Q: What does ML-HSE06 give for RbSbS₃ in Pbcm?
A: The predicted band gap is 2.35 eV.

Task: estimate the ML-PBEsol result for Ti3Tc6Ni3Rh in Pm-3m.
Answer: resistivity at 300 K 36.7 μΩ cm

Task: estimate the ML-r2SCAN result for Tm(BrO₃)₃(101̄0) in P6₃ (from the bulk band edges) (remark: 4f levels left out).
Answer: ionization potential 8.70 eV

Q: What does ML-HSE06 + spin-orbit coupling give for the MgS/Hg₀.₆₂₅Zn₀.₁₈₇₅Mg₀.₁₈₇₅S heterojunction on In₀.₅Ga₀.₅P(110) (remark: this method failed a lab check)?
A: The electron barrier from the first layer into the second is -1.58 eV.

Q: What does ML-r²SCAN with hybrid band edges give for amorphous Sc0.7Si0.3O1.65 on monolayer MoTe2 (remark: a learned potential made the glass; this method failed a lab check)?
A: The electron barrier is 2.13 eV.

Q: What does ML-HSE06 give for CuIrBr6 in Pbam?
A: The predicted band gap is 0.68 eV.

Q: What does ML-r2SCAN give for Li6Zr6HF18 in P1 (remark: without LO-TO splitting)?
A: The highest zone-center phonon is 973 cm-1.

Task: estimate the ML-HSE06 result for Nb₅V₇O₃₀ in P2.
Answer: predicted band gap 2.94 eV

Q: What does ML-HSE06 + spin-orbit coupling give for the Al₀.₅₆₂₅Ga₀.₄₃₇₅As₀.₄₃₇₅Sb₀.₅₆₂₅/AlAsSb (Sb fraction 0.75) heterojunction on GaAs(001) (remark: this method failed a lab check)?
A: The electron barrier from the first layer into the second is -0.28 eV.

Task: estimate the ML-r²SCAN+rVV10 result for amorphous Ti₁₇.₂La₁₆.₁Al₃.₃O₆₃.₄ (remark: a learned potential made the glass).
Answer: Young's modulus 98 GPa

Task: estimate the ML-r2SCAN result for NaCaGa4P4 in P-3m1.
Answer: shear modulus 40.4 GPa

Task: estimate the ML-r²SCAN+rVV10 with HSE06 band edges result for the Ta(110)/ZrS₂ monolayer junction (remark: this method failed a lab check).
Answer: electron barrier 0.66 eV

Task: estimate the ML-r2SCAN result for amorphous Hf80Al13Ti7 oxide (remark: a learned potential made the glass).
Answer: static dielectric constant 18.4

Task: estimate the ML-r2SCAN result for CuAl(213̄1) in P6̄m2.
Answer: surface energy 1.28 J/m2

Task: estimate the ML-r²SCAN+rVV10 result for Au(111) on top of RuB₂(210) (remark: this method failed a lab check).
Answer: work of separation 2.53 J/m²

Q: What does ML-r²SCAN and r²SCAN+rVV10 give for BaAgBr₃ in C2/m?
A: The static dielectric constant is 9.4.

Task: estimate the ML-r²SCAN with HSE06's shift result for amorphous Nb₁₆.₇Bi₁₆.₇O₆₆.₇ (remark: a learned potential made the glass; this method failed a lab check).
Answer: predicted Tauc gap 3.75 eV

Q: What does ML-r2SCAN give for Ca₅Al₅Sn in P6̄m2?
A: The shear modulus is 28.4 GPa.

Task: estimate the ML-HSE06 result for Ba₂SrHg₃B₆O₁₅ in C2/c.
Answer: predicted band gap 3.96 eV

Q: What does ML-r²SCAN+rVV10 give for C₆H₁₆I₂N₂Pt in C2/c?
A: The bulk modulus is 11.7 GPa.

Q: What does ML-r²SCAN+rVV10 give for K2BiLaSe4 in P2/m?
A: The predicted band gap is 2.13 eV.

Task: estimate the ML-r2SCAN result for KZr₃ON₃ in Pmn2₁.
Answer: bulk modulus 151 GPa

Task: estimate the ML-r²SCAN+rVV10 result for B₂Se₃ in C2.
Answer: formation energy -0.13 eV/atom

Task: estimate the ML-r2SCAN result for C₉H₇Mo₂N₇O₆ in P1̄.
Answer: electronic permittivity by r2SCAN 3.54